Estimates for ideal, clean interfaces

According to estimated r2SCAN+rVV10, a film of tetragonal ZnGeP2(101) on cubic CdF2(110) has a work of separation of 1 J/m².
At the estimated r2SCAN+rVV10 level, a film of orthorhombic CaTiO3(100) on tetragonal InGaSb2(100) [zincblende (110)] shows a work of separation of 0.5 J/m².
At the estimated r2SCAN+rVV10 level, a film of tetragonal AgYTe2(100) on cubic LiCl(100) shows a work of separation of 0.2 J/m².
According to estimated r2SCAN+rVV10, a film of hexagonal Ti(10-11) on tetragonal Nb5Te4(110) has a work of separation of 2.3 J/m².
At the estimated r2SCAN+rVV10 level, a film of face-centered cubic Rh(110) on face-centered cubic Al(100) shows a work of separation of 4.9 J/m².
According to estimated r2SCAN+rVV10, a film of SiO2(101) [P4_12_12] on rhombohedral CaPtF6(01-12) has a work of separation of 1.7 J/m².
At the estimated r2SCAN+rVV10 level, a film of cubic VN(100) on cubic LaTe(100) shows a work of separation of 1.3 J/m².
At the estimated r2SCAN+rVV10 level, a film of hexagonal Sc5Si3(10-10) on orthorhombic SrN6(011) (remark: this method failed a lab check: work of separation) shows a work of separation of 1.4 J/m².
According to estimated r2SCAN+rVV10, Fd-3m YIr2(110) on P21/m HfS3(001) (remark: this method failed a lab check: work of separation) has a work of separation of 2.2 J/m².
According to estimated r2SCAN+rVV10, a film of tetragonal Nb3Si(100) on tetragonal WO3(001) (remark: this method failed a lab check: work of separation) has a work of separation of 2.6 J/m².
At the estimated r2SCAN+rVV10 level, a film of orthorhombic MoGe2(001) on cubic NaCl(110) (remark: this method failed a lab check: work of separation) shows a work of separation of 0.5 J/m².
According to estimated r2SCAN+rVV10, the Sc(0001)/C40-structured NbSi2(11−21) interface (remark: this method has passed no lab check, and failed one on pairs that react) has a work of separation of 3.8 J/m².